Formula	Space group	Case	Method	Remark	(−/0) charge transition level above the VBM [eV]
monoclinic Ag2BeSiSe4	Pc	Ge on the Se site (GeSe)	ML-DFT-r2SCAN	further charges may be stable	1.35